# Estimates from a network trained on simulations for materials that may not exist (not first-principles results)

When AgCu2Ti3 (P4/mmm, #123) is calculated with ML-DFT-r2SCAN, the imaginary part of the interband dielectric function at 0.5 eV is 64.

When NiRuRh2 (P4/mmm) is calculated with ML-DFT-r2SCAN, the imaginary part of the interband dielectric function at 0.5 eV is 189.

We ran ML-DFT-r2SCAN on In9Ru2Sr3 (Immm, #71) and found that its imaginary part of the interband dielectric function at 0.5 eV is 58.

When CrMnCo (Imma) is calculated with ML-DFT-r2SCAN, the imaginary part of the interband dielectric function at 0.5 eV is 52.

We ran ML-DFT-r2SCAN on LaCeMgCu8Ni2 (R-3) and found that its imaginary part of the interband dielectric function at 0.5 eV is 110.

We ran ML-DFT-r2SCAN on Sc2SeTi (P2_1/c, #14) and found that its imaginary part of the interband dielectric function at 0.5 eV is 46.

When CuLa2Se5Sn (Cmc2_1, #36) is calculated with ML-r²SCAN+rVV10, the imaginary part of the interband dielectric function at 0.5 eV is 8.

When LiAuGa2 (Fm-3m) is calculated with ML-DFT-r2SCAN, the imaginary part of the interband dielectric function at 0.5 eV is 51.